Mn(TaO4)F (space group P-1) by ML-r2SCAN+U and HSE06 => static dielectric constant κ 23.6
La3Hf2Al3In3Au8 (space group P-42m), neutral La vacancy, La-rich by ML-r²SCAN => energy of formation 3.98 eV
Sc2GdTe (space group Pbcm), (101) surface by ML-r2SCAN+rVV10 => work function φ 3.25 eV
monolayer ZrS2 on Ni(111) by ML-r2SCAN+rVV10 with HSE06 band edges (remark: this method failed a lab check) => φBn 0.47 eV